formula, symmetry, method, result
MoS2F, P4/mbm, ML-r²SCAN+rVV10, magnitude of the spin polarization at the Fermi level 2.1 %
C4H6NiS6, P21/c, ML-r²SCAN+rVV10, estimated smallest direct gap 0.86 eV
TaCoNi2, Cmcm, ML-r2SCAN, magnetic polarization J 0.002 T
Si3Zn2Ga, P4/mmm, ML-r2SCAN, interband ε2 at 5 eV 6.72